{"compound": "ScRhAu₂", "space_group": "No. 139", "method": "ML-r2SCAN meta-GGA", "reflectance (λ = 550 nm) [%]": 54.1}